Approximate values from a learned model for known or invented materials.

Task: estimate the ML-r2SCAN result for the Ru2Si/Cd2SeTe(001) interface.
Answer: interface energy per unit area 1.29 J/m2

Task: estimate the ML-r2SCAN+U result for AsF7Nb3O5 (space group #1).
Answer: shear elastic modulus 24.1 GPa

Q: What does ML-r2SCAN+rVV10 with HSE06 band edges give for the point defect V(Se) in PtSe2 (space group #164) (remark: further charges may be stable)?
A: The (0/-1) thermodynamic transition level above the valence band edge is 0.34 eV.

Task: estimate the ML-HSE06 result for As2Mn3O8 (space group #212).
Answer: predicted bandgap energy 3.01 eV

Q: What does ML-r2SCAN+U give for FeO8Ra3Si2 (space group #15) (evaluated at temperature T = 300 K)?
A: The isotopically pure lattice thermal conductivity is 1.21 W/m·K.

Q: What does ML-r2SCAN give for Y2RuZn3 (space group R-3m)?
A: The shear elastic modulus is 42.8 GPa.

Task: estimate the ML-r2SCAN result for BF6Rb3 (space group #148).
Answer: electron effective mass 0.59 m₀

Task: estimate the ML-HSE06 result for glassy Ga–Si–Sb–Se (10 at.% Ga, 21 at.% Si, 22 at.% Sb and 47 at.% Se) (remark: a learned potential made the glass).
Answer: predicted band gap (tail states excluded) 1.89 eV